monoclinic WCo3B4 (space group Pm), (012) surface plane / ML-r2SCAN / surface energy: 2.46 J m-2
monoclinic SrHf3ScNi3 (space group P21) / ML-r2SCAN / enthalpy of formation: -0.23 eV atom⁻¹
tetragonal La2Co3MnAs4 (space group P-4m2) / ML-r2SCAN / incompressibility: 107 GPa
crystalline Ta3MoN4 in contact with HfO2 / ML-r2SCAN (remark: a learned potential made the glass) / W_sep (unrelaxed): 1.33 J m-2
tetragonal TcCo2Ir4 (space group P4/mmm), (112) surface plane / ML-r2SCAN / electron work function: 5.15 eV
film of orthorhombic BaB2Se6(001) on cubic CaF2(111) / ML-r2SCAN+rVV10 (remark: this method failed a lab check) / work of separation: 0.24 J m-2
CoAl(110) on Si3N4(10−10) (α-silicon nitride structure) / ML-r2SCAN+rVV10 with HSE06 band edges / electron Schottky barrier: 3.92 eV
orthorhombic NaCuTiS3 (space group Pnma), Cl at the S position (Cl_S) / ML-r2SCAN with HSE06 band edges (remark: further charges may be stable) / (+/0) thermodynamic transition level above the valence band edge: 0.73 eV
tetragonal YMnAuSi2 (space group I-4m2) / ML-r2SCAN / enthalpy of formation: -0.68 eV atom⁻¹
interface between CuAu(101) and 4H-structured SiC(10−10) / ML-r2SCAN+rVV10 with HSE06 band edges / electron Schottky barrier: 1.83 eV
rhombohedral Ba2SrV2O8 (space group R3m), (01-18) surface plane, from the bulk band edges / ML-HSE06 / ionization potential: 7.52 eV
film of cubic Ag(100) on cubic AlP(110) / ML-r2SCAN+rVV10 (remark: this method failed a lab check) / work of separation: 1.18 J m-2